ML estimates for possibly hypothetical materials (not calculations):

amorphous Si76Bi24 oxide by ML-r2SCAN with HSE06's shift (remark: a learned potential made the glass; this method failed a lab check) -> estimated E_Tauc 4.7 eV
LaNi2Bi2 (P4/nmm), (112) surface by ML-DFT-r2SCAN -> work function φ 3.8 eV
B2 Cu1 Ti1 (Pnma, No. 62), (201) face by ML-DFT-r2SCAN -> E_surf 2.6 J/m2
Cu4ZrSe4 (I-42m), (001) surface, from the bulk band edges by ML-DFT-HSE06 -> VBM depth below vacuum 6.1 eV
zinc(0001) coating on rhodium silicide (001) (FeSi structure) by ML-r2SCAN+rVV10 (remark: this method failed a lab check) -> work of separation 1.8 J/m2
MgFeCu2 (P1), (010) surface by ML-DFT-r2SCAN -> work function φ 4.0 eV
osmium(0001) coating on potassium tantalate (110) (cubic perovskite structure) by ML-r2SCAN+rVV10 (remark: this method failed a lab check) -> work of separation 1.2 J/m2
Mo1 O6 P1 V2 (P1, No. 1) by ML-DFT-HSE06 -> high-frequency dielectric constant 5.7